Machine-learning estimates, not calculations

compound & functional & remark & ideal work of separation [J/m2] \\
\hline
ScGe$_2$(010) grown on Zr(0001) & estimated r2SCAN+rVV10 & - & 4.22 \\
VIr$_3$(100) grown on TiAl$_3$(001) & estimated r2SCAN+rVV10 & - & 6.5 \\
RuP$_2$(101) grown on BaWO$_4$(001) & estimated r2SCAN+rVV10 & - & 0.58 \\
Ir$_2$Si(001) grown on NiGe(001) & estimated r2SCAN+rVV10 & - & 3.32 \\
WSi$_2$(001) grown on SrMg$_2$N$_2$(10-11) & estimated r2SCAN+rVV10 & this method failed a lab check: work of separation & 1.25 \\
LaSe(100) grown on AuSn(0001) & estimated r2SCAN+rVV10 & - & 1.65 \\
Hf(10-10) grown on Ta$_3$B$_2$(100) & estimated r2SCAN+rVV10 & - & 4.56 \\
Mo(110) on top of YAlO$_3$(001) & estimated r2SCAN+rVV10 & this method failed a lab check: a work of adhesion's change between two substrates & 1.99 \\
CuAu(101) grown on NbIr$_3$(100) & estimated r2SCAN+rVV10 & - & 3.86 \\
NiAs(10-10) grown on MgO(100) & estimated r2SCAN+rVV10 & this method failed a lab check: work of separation & 0.47 \\
Y(0001) on TiSi2(001) (C49 structure) & estimated r2SCAN+rVV10 & this method has passed no lab check, and failed one on pairs that react & 2.99 \\
Ni$_3$S$_2$(10-11) grown on YPd$_3$(100) & estimated r2SCAN+rVV10 & - & 2.59 \\